Estimated by a model fitted to DFT

With estimated r2SCAN+rVV10, we obtain for RbLaS2(0001) with a Tb(0001) overlayer (remark: this method failed a lab check: work of separation) a separation work of 0.01 J/m^2.
With estimated r2SCAN+rVV10, we obtain for I-42d CuAlSe2(101) on I4/mmm Sr2TiO4(110) a separation work of 1.48 J/m^2.
Calculations on Cu2CdGeS4(010) with a Sn(100) overlayer with estimated r2SCAN+rVV10 (remark: this method failed a lab check: work of separation) yield a separation work of 0.45 J/m^2.
With estimated r2SCAN+rVV10, we obtain for PdGa(111) with a Pt2Si(101) overlayer a separation work of 3.15 J/m^2.
With estimated r2SCAN+rVV10, we obtain for RuO2(100) with a MgPd(110) overlayer a separation work of 2.96 J/m^2.
Calculations on I41/amd Mo2N(001) on Im-3m Cs(110) with estimated r2SCAN+rVV10 yield a separation work of 0.77 J/m^2.
Calculations on Fm-3m GdSb(100) on P-421c Pd4S(001) with estimated r2SCAN+rVV10 yield a separation work of 2.86 J/m^2.
Calculations on the Pt3Sn(111)/rutile-type GeO2(101) interface with estimated r2SCAN+rVV10 (remark: this method failed a lab check: a work of adhesion's change between two substrates) yield an ideal work of separation (W_sep) of 1.37 J/m^2.
Calculations on Li2Te(110) with a TiAl3(101) overlayer with estimated r2SCAN+rVV10 (remark: this method failed a lab check: work of separation) yield a separation work of 0.87 J/m^2.
Calculations on LuMg(110) with a W2C(010) overlayer with estimated r2SCAN+rVV10 yield a separation work of 4.01 J/m^2.
Calculations on Mo3Si(100) with a ZrRu(100) overlayer with estimated r2SCAN+rVV10 yield a separation work of 4.77 J/m^2.
Calculations on XeF4(10-2) with a Pd3Sn(110) overlayer with estimated r2SCAN+rVV10 (remark: this method failed a lab check: work of separation) yield a separation work of 3.68 J/m^2.